Estimates, from a fitted model

Columns: ML-estimated lattice constant c [Å]; ML-estimated bulk modulus [GPa]; ML-estimated Debye temperature [K]; ML-estimated shear modulus [GPa]; ML-estimated energy of formation [eV per atom]
Sr3Ga(CN)3 (P63/m) = 8.31, 56, 300, 24.4, -0.64
Ce3FeGaTe7 (P63) = 6.03, 42.3, 180, 19.9, -1.22
CoV$_{6}$Sn$_{6}$ (#191) = 6.45, 115, 360, 69, -0.16
Ce$_{2}$Ir$_{17}$ (#166) = 10.77, 267, 280, 119, -0.25
ZrNb$_{2}$C (#194) = 11.31, 181, 390, 76, -0.58
Ta$_{2}$SiC (#194) = 13.05, 255, 410, 127, -0.61
EuAu$_{0.5}$Cu$_{0.5}$Bi (#186) = 8.76, 47.0, 170, 24.8, -0.69
PrP$_{2}$Ru$_{3}$ (#191) = 4.389, 170, 380, 87, -0.87
HfB$_{3}$ (#123) = 7.10, 243, 690, 203, -0.75
In$_{2}$Fe (#194) = 5.41, 80, 260, 36.3, 0.03
Li$_{4}$Ni$_{3}$CO$_{8}$ (#166) = 13.16, 99, 510, 48.2, -1.72
LiYC (P63/mmc) = 6.62, 80, 460, 49.1, -0.40
BaPH$_{4}$NO$_{4}$ (#173) = 8.38, 34.6, 320, 17.2, -1.77
Nb$_{3}$PtS$_{6}$ (#182) = 12.48, 98, 310, 50, -1.13
Ba$_{4}$Sm$_{4}$Cu$_{3}$PtO$_{15}$ (#186) = 7.00, 120, 350, 52, -2.64
ZnSi2Ir2 (I4/mmm) = 9.37, 198, 340, 89, -0.56
SrPd$_{2}$O$_{2}$ (#139) = 8.02, 112, 300, 41.6, -1.42
PbIrO$_{2}$Br (#139) = 11.45, 66, 190, 29.1, -0.94
Sm$_{3}$Ni$_{7}$B$_{2}$ (#194) = 15.77, 129, 340, 56, -0.48
Er$_{2}$Cu$_{3}$TeSe$_{5}$ (#123) = 9.57, 55, 200, 24.4, -1.06
Mn$_{0.97}$Fe$_{0.03}$NiGe (#194) = 5.41, 113, 370, 60, -0.31
KEuO$_{2}$ (#166) = 17.30, 80, 330, 40.7, -2.79
MoHg(SCN)$_{4}$ (#82) = 7.44, 11.7, 170, 7.0, 0.21
BiPb$_{0.01}$S$_{0.532}$Al$_{0.028}$Se$_{0.01}$Te$_{0.43}$ (#164) = 22.22, 41.3, 150, 17.0, -0.28
CsYTe$_{2}$ (#166) = 27.03, 29.0, 170, 17.5, -1.63
Hf$_{3}$N$_{8}$Y$_{5}$ (#166) = 14.35, 198, 530, 153, -1.99
CeMgRh (#189) = 4.679, 71, 200, 22.9, -0.61
GdHg$_{2}$ (#191) = 3.654, 64, 170, 27.7, -0.53
Fe$_{1.5}$Mn$_{1.5}$Sn$_{0.88}$Sb$_{0.12}$ (#194) = 6.11, 88, 310, 47.4, -0.06
Zn$_{0.2}$Cu$_{0.8}$Cl$_{2}$ (#122) = 14.05, 22.4, 190, 8.9, -0.91
Tm$_{3}$Mn$_{3}$Al$_{2}$Si (#189) = 4.576, 84, 320, 56, -0.51
NiBPO (P4/nmm) = 8.71, 119, 490, 64, -1.14